Surrogate-model predictions for real and hypothetical materials (not simulated directly):

| crystal | method | electron barrier [eV] |
|---|---|---|
| La(111) on Ca-ended CaZrO3(010) (orthorhombic perovskite structure) | ML-r²SCAN+rVV10 with HSE06 band edges | 0.84 |
| interface between Pb(001) and C(110) (diamond structure) | ML-r²SCAN+rVV10 with HSE06 band edges | 4.09 |
| interface between Ir(111) and TeO₂(100) (paratellurite type) | ML-r²SCAN+rVV10 with HSE06 band edges | 2.24 |
| Na(110) on HfSiO4(100) (zircon structure) | ML-r²SCAN+rVV10 with HSE06 band edges | 1.62 |